Properties predicted by machine learning

Calculations on ZnAgYF₆ (P4₂nm, no. 102) with ML-r2SCAN + SOC yield a r2SCAN gap with the coupling of 2.9 eV. With ML-r2SCAN + SOC, we obtain for Al₆Ca₄PoS₁₂ (I-43m, no. 217) a r2SCAN gap with the coupling of 3.2 eV. With ML-r2SCAN + SOC, we obtain for lapieite (NiCuSbS₃) a r2SCAN gap with the coupling of 0.5 eV. Calculations on strontium indium sulfide (Cc, no. 9) with ML-r2SCAN + SOC yield a r2SCAN gap with the coupling of 2.4 eV. With ML-r2SCAN + SOC, we obtain for Mg₇BaP₁₂ (R-3, no. 148) a r2SCAN gap with the coupling of 1.4 eV. Calculations on HfRb₂F₈ (C2/m, no. 12) with ML-r2SCAN + SOC yield a r2SCAN gap with the coupling of 3.6 eV. With ML-r2SCAN + SOC, we obtain for Ti2H16N4O18P2U2 (P-1) a r2SCAN gap with the coupling of 2.6 eV. With ML-r2SCAN + SOC, we obtain for SnIn₂Sr₃O₈ (P-3m1, no. 164) a r2SCAN gap with the coupling of 2.3 eV.